CaPbZr2O6 [#1]
functional: ML-r²SCAN shifted to the HSE06 gap
η_max of an ideal 0.5 μm thick solar cell (direct transitions only): 0.0 %

YIrCl6 [#5]
functional: ML-r²SCAN+rVV10 shifted to the HSE06 gap
η_max of an ideal 0.5 μm thick solar cell (direct transitions only): 0.3 %

Tb5O4(SO3)2I3 [#12]
functional: ML-r²SCAN shifted to the HSE06 gap
η_max of an ideal 0.5 μm thick solar cell (direct transitions only): 0.1 %

TaNbFe2Sb2O12 [#2]
functional: ML-r²SCAN+U shifted to the HSE06 gap
η_max of an ideal 0.5 μm thick solar cell (direct transitions only): 11.0 %

Sr3ZrSe5 [#12]
functional: ML-r²SCAN+rVV10 shifted to the HSE06 gap
η_max of an ideal 0.5 μm thick solar cell (direct transitions only): 17.2 %

Si13H12AgN3O3 [#2]
functional: ML-r²SCAN+rVV10 shifted to the HSE06 gap
η_max of an ideal 0.5 μm thick solar cell (direct transitions only): 3.1 %

NaSiNi4As3O14 [#12]
functional: ML-r²SCAN shifted to the HSE06 gap
η_max of an ideal 0.5 μm thick solar cell (direct transitions only): 0.0 %

AgHgScCl6 [#115]
functional: ML-r²SCAN+rVV10 shifted to the HSE06 gap
η_max of an ideal 0.5 μm thick solar cell (direct transitions only): 1.4 %

NaAcTe2 [C2/m]
functional: ML-r²SCAN+rVV10 shifted to the HSE06 gap
η_max of an ideal 0.5 μm thick solar cell (direct transitions only): 6.2 %

SrSnN2 [#122]
functional: ML-r²SCAN shifted to the HSE06 gap
η_max of an ideal 0.5 μm thick solar cell (direct transitions only): 14.2 %

KNaLiP7 [#61]
functional: ML-r²SCAN shifted to the HSE06 gap
η_max of an ideal 0.5 μm thick solar cell (direct transitions only): 6.8 %

K2W3O8(MoO3)2 [P-1]
functional: ML-r²SCAN shifted to the HSE06 gap
η_max of an ideal 0.5 μm thick solar cell (direct transitions only): 21.6 %

NaFePbBr3Cl7 [#14]
functional: ML-r²SCAN+rVV10 shifted to the HSE06 gap
η_max of an ideal 0.5 μm thick solar cell (direct transitions only): 25.0 %

C5H4INS3 [#9]
functional: ML-r²SCAN+rVV10 shifted to the HSE06 gap
η_max of an ideal 0.5 μm thick solar cell (direct transitions only): 8.6 %

Zr2In2Cu2Se4SO [#63]
functional: ML-r²SCAN shifted to the HSE06 gap
η_max of an ideal 0.5 μm thick solar cell (direct transitions only): 22.8 %

Ni6OF10 [P-1]
functional: ML-r²SCAN+U shifted to the HSE06 gap
η_max of an ideal 0.5 μm thick solar cell (direct transitions only): 0.0 %

CsBe2InF8 [C2/m]
functional: ML-r²SCAN shifted to the HSE06 gap
η_max of an ideal 0.5 μm thick solar cell (direct transitions only): 0.0 %

BaMgNiMo2S2O15 [#12]
functional: ML-r²SCAN+U shifted to the HSE06 gap
η_max of an ideal 0.5 μm thick solar cell (direct transitions only): 0.0 %

AuAg3S3 [#148]
functional: ML-r²SCAN shifted to the HSE06 gap
η_max of an ideal 0.5 μm thick solar cell (direct transitions only): 29.4 %

KCaCdCl5 [#15]
functional: ML-r²SCAN+rVV10 shifted to the HSE06 gap
η_max of an ideal 0.5 μm thick solar cell (direct transitions only): 0.0 %

Al3RhO6 [#7]
functional: ML-r²SCAN shifted to the HSE06 gap
η_max of an ideal 0.5 μm thick solar cell (direct transitions only): 0.0 %

Tl2SrNb2O7 [#12]
functional: ML-r²SCAN shifted to the HSE06 gap
η_max of an ideal 0.5 μm thick solar cell (direct transitions only): 0.5 %

SiHg3SeBr4 [#84]
functional: ML-r²SCAN shifted to the HSE06 gap
η_max of an ideal 0.5 μm thick solar cell (direct transitions only): 3.8 %

Ba3GaN3 [#14]
functional: ML-r²SCAN shifted to the HSE06 gap
η_max of an ideal 0.5 μm thick solar cell (direct transitions only): 12.7 %

LiMn2IrO6 [#146]
functional: ML-r²SCAN+U shifted to the HSE06 gap
η_max of an ideal 0.5 μm thick solar cell (direct transitions only): 26.6 %

C6H4B2O4 [#61]
functional: ML-r²SCAN+rVV10 shifted to the HSE06 gap
η_max of an ideal 0.5 μm thick solar cell (direct transitions only): 0.0 %

SrNiP2O7 [#2]
functional: ML-r²SCAN+U shifted to the HSE06 gap
η_max of an ideal 0.5 μm thick solar cell (direct transitions only): 0.0 %

Sr3AcP2N [P21]
functional: ML-r²SCAN+rVV10 shifted to the HSE06 gap
η_max of an ideal 0.5 μm thick solar cell (direct transitions only): 25.9 %

Li2Ni31O32 [#166]
functional: ML-r²SCAN+U+rVV10 shifted to the HSE06 gap
η_max of an ideal 0.5 μm thick solar cell (direct transitions only): 0.0 %

dibarium germanate [#40]
functional: ML-r²SCAN shifted to the HSE06 gap
η_max of an ideal 0.5 μm thick solar cell (direct transitions only): 0.0 %

CrTi2V2O8 [#7]
functional: ML-r²SCAN shifted to the HSE06 gap
η_max of an ideal 0.5 μm thick solar cell (direct transitions only): 27.1 %

C10H8HgCl2N2S2 [C2/c]
functional: ML-r²SCAN+rVV10 shifted to the HSE06 gap
η_max of an ideal 0.5 μm thick solar cell (direct transitions only): 0.0 %